README: all listed values are machine-learned estimates of what the stated method would give and should not be cited as calculations or measurements. Some random noise has been added.

The ML-HSE06 functional places the E_bind (neutral pair from neutral constituents, isolated defects minus complex) for the Bi_Si–Ta_Si center in zinc-blende Si0.5Ge0.5 (F-43m, no. 216, an ordered alloy) at 0.7 eV.
Checked the ML-HSE06 attachment energy (one extra neutral interstitial joining a neutral cluster, positive if bound) for the complex formed when an extra Co atom between lattice sites joins a monovacancy with one Te substituted in its first shell in germanium and got about 2.9 eV.
Based on ML-HSE06, the binding energy of the complex (positive if bound) for neutral pair from neutral constituents for a complex of substitutional cadmium on the gallium site and interstitial oxygen in gallium antimonide is estimated at about 0.7 eV.
ML-HSE06 puts the binding energy (positive if they attract) (between neutral defects) for copper replacing zirconium adjacent to germanium replacing hafnium (Cu_Zr–Ge_Hf) in ordered Hf0.5Zr0.5O2 (Pc, no. 7, ordered alloy) at about 0.5 eV.
Note that the ML-r2SCAN segregation energy (negative when the best interface site is more stable than a site inside the semiconductor) for the Li interstitial at the Pt3In/Si(001) interface (remark: an idealized interface) is about -0.9 eV.
ML-HSE06 | the P-C pair (P_{Sn}–C_{O}) in rutile tin dioxide (P42/mnm) | binding energy (positive if they attract) (between neutral defects) | 2.42 eV
We report the ML-HSE06 interstitial-to-cluster binding energy for the Hf_i defect trapped by a dopant-vacancy complex of composition InV in diamond cubic Si (remark: all defects neutral) as 2.6 eV.
ML-HSE06 puts the complex binding energy (neutral pair from neutral constituents, energy cost of separating the pair) for Si on Sn's site next to interstitial Sc in alpha-SnO (P4/nmm) at -0.30 eV.
For the Tl(0001)/rock salt-structured ZrC(001) junction incorporating an amount of Al equivalent to 0.50 ML (remark: this method has passed no lab check, and failed one on pairs that react), the ML-r²SCAN+rVV10 relaxed work of separation (impurity left on the energetically preferred surface) is about 1.3 J m-2.
Checked the ML-r²SCAN+rVV10 interfacial work of separation (both surfaces relaxed, impurity retained by the one that binds it more strongly) for Ru-terminated caesium chloride-structured RuSi(111) coated with Na(110), with 10.9 atoms of N per square nanometre at the boundary (remark: this method has passed no lab check, and failed one on pairs that react) and got 1.4 J m-2.
If ML-HSE06 is used for a defect pair of vanadium at an interstitial site and zinc at an interstitial site in zinc-blende GeSi (F-43m, no. 216, ordered alloy structure), the resulting association energy (neutral pair from neutral constituents, energy cost of separating the pair) is 1.4 eV.
Note that the ML-HSE06 pairing energy (neutral defects, positive means attraction) for the Al-Zr pair (Al_Si–Zrᵢ) in Si is 1.9 eV.
Next is Co at an interstitial site bound to the dopant-decorated vacancy CV in α-Ge, where ML-HSE06 puts the incremental binding energy (separate cluster and interstitial minus the combined complex, all neutral) at 4.1 eV.
